{"formula": "Zn(0001)/1L WSe2 junction", "xc": "ML-r²SCAN+rVV10", "unrelaxed separation energy per unit area [J m⁻²]": 0.4}
{"formula": "MoSi2(110)/1L MoSe2 junction", "xc": "ML-r²SCAN+rVV10", "unrelaxed separation energy per unit area [J m⁻²]": 0.8}
{"formula": "graphite/1L TiS3 junction", "xc": "ML-r²SCAN+rVV10", "unrelaxed separation energy per unit area [J m⁻²]": 0.3}
{"formula": "Rh(111)/1L PtSe2 junction", "xc": "ML-r²SCAN+rVV10", "unrelaxed separation energy per unit area [J m⁻²]": 1.8}
{"formula": "Bi(0001)/1L ZrNCl junction", "xc": "ML-r²SCAN+rVV10", "unrelaxed separation energy per unit area [J m⁻²]": 0.2}
{"formula": "Ag(110)/1L GeS junction", "xc": "ML-r²SCAN+rVV10", "unrelaxed separation energy per unit area [J m⁻²]": 0.9}
{"formula": "Sb(01-12)/1L GeS junction", "xc": "ML-r²SCAN+rVV10", "unrelaxed separation energy per unit area [J m⁻²]": 0.4}
{"formula": "Ta(100)/1L h-BN junction", "xc": "ML-r²SCAN+rVV10", "unrelaxed separation energy per unit area [J m⁻²]": 1.1}
{"formula": "Pb(100)/1L TiS3 junction", "xc": "ML-r²SCAN+rVV10", "unrelaxed separation energy per unit area [J m⁻²]": 0.4}
{"formula": "monolayer GeS on ZrTe2", "xc": "ML-r²SCAN+rVV10", "unrelaxed separation energy per unit area [J m⁻²]": 0.3}
{"formula": "monolayer phosphorene on As(01-12)", "xc": "ML-r²SCAN+rVV10", "unrelaxed separation energy per unit area [J m⁻²]": 0.4}
{"formula": "Ta2Se/1L ZrS2 junction", "xc": "ML-r²SCAN+rVV10", "unrelaxed separation energy per unit area [J m⁻²]": 0.4}
{"formula": "monolayer MoSi2N4 on Ni(100)", "xc": "ML-r²SCAN+rVV10", "unrelaxed separation energy per unit area [J m⁻²]": 0.8}
{"formula": "monolayer PtS2 on Ir(111)", "xc": "ML-r²SCAN+rVV10", "unrelaxed separation energy per unit area [J m⁻²]": 1.8}
{"formula": "TiTe2/1L Sb2Te3 junction", "xc": "ML-r²SCAN+rVV10", "unrelaxed separation energy per unit area [J m⁻²]": 0.3}
{"formula": "Ru(11-20)/1L TiS3 junction", "xc": "ML-r²SCAN+rVV10", "unrelaxed separation energy per unit area [J m⁻²]": 5.1}
{"formula": "In(001)/1L BiOI junction", "xc": "ML-r²SCAN+rVV10", "unrelaxed separation energy per unit area [J m⁻²]": 0.3}
{"formula": "Pb(110)/1L ZrS3 junction", "xc": "ML-r²SCAN+rVV10", "unrelaxed separation energy per unit area [J m⁻²]": 0.4}
{"formula": "Re(0001)/1L antimonene junction", "xc": "ML-r²SCAN+rVV10", "unrelaxed separation energy per unit area [J m⁻²]": 1.6}
{"formula": "monolayer SnS2 on Cr(110)", "xc": "ML-r²SCAN+rVV10", "unrelaxed separation energy per unit area [J m⁻²]": 7.6}
{"formula": "monolayer TiS3 on Cr(110)", "xc": "ML-r²SCAN+rVV10", "unrelaxed separation energy per unit area [J m⁻²]": 5.5}
{"formula": "Mo(111)/1L SnSe junction", "xc": "ML-r²SCAN+rVV10", "unrelaxed separation energy per unit area [J m⁻²]": 3.8}
{"formula": "TiC(100)/1L α-In2Se3 (tetrahedral In down) junction", "xc": "ML-r²SCAN+rVV10", "unrelaxed separation energy per unit area [J m⁻²]": 0.3}
{"formula": "Cu(111)/1L HfSe2 junction", "xc": "ML-r²SCAN+rVV10", "unrelaxed separation energy per unit area [J m⁻²]": 0.9}